Be3Ga2Se6 [C2], (10-2) surface / ML-r2SCAN meta-GGA / E_surf 0.51 J m-2
Y₄AuZn intermetallic [F4̄3m], (211) slab / ML-r2SCAN meta-GGA / E_surf 1.18 J m-2
KReO4 [Pnma], (112) surface / ML-r²SCAN+rVV10 / E_surf 0.31 J m-2
SrAl3O5 [Cmcm], (130) surface / ML-r2SCAN meta-GGA / E_surf 1.00 J m-2